Predictions of a model fitted to DFT for known or invented materials (not calculations)

ML-HSE06 run on GdSc₃O₆ [#14] finished: estimated E_gap = 5.61 eV
ML-HSE06 run on K₃Pu₂O₇ [#187] finished: estimated E_gap = 1.81 eV
ML-HSE06 run on C₁₂I₁₃NO₂ [#4] finished: estimated E_gap = 2.83 eV
ML-HSE06 run on C₁₁H₁₇IO [#5] finished: estimated E_gap = 4.64 eV
ML-HSE06 run on CuC6H10O4N2·2H2O [P21] finished: estimated E_gap = 4.12 eV
ML-HSE06 run on PrSmIn2O6 [Pmmm] (remark: 4f levels left out) finished: estimated E_gap = 3.93 eV
ML-HSE06 run on Tl₂Hg₃Te₄ [#72] finished: estimated E_gap = 1.13 eV
ML-HSE06 run on La8GaSc7O24 [Pm-3m] finished: estimated E_gap = 5.08 eV
ML-HSE06 run on sodium pertechnetate [#141] finished: estimated E_gap = 4.52 eV
ML-HSE06 run on ordered CaHg₂Sb₀.₅As₁.₅ [#115] finished: estimated E_gap = 0.00 eV
ML-HSE06 run on CaMgSnS4 [Pnma] finished: estimated E_gap = 3.15 eV
ML-HSE06 run on Si6UTi2N6 [P-31m] finished: estimated E_gap = 0.00 eV
ML-HSE06 run on ScInO₃ [#185] finished: estimated E_gap = 3.72 eV
ML-HSE06 run on Li₂YScCO₂ [#160] finished: estimated E_gap = 1.43 eV
ML-HSE06 run on Sn₅BiTe₃Se₅ [#12] finished: estimated E_gap = 0.00 eV
ML-HSE06 run on copper selenate [#15] finished: estimated E_gap = 3.96 eV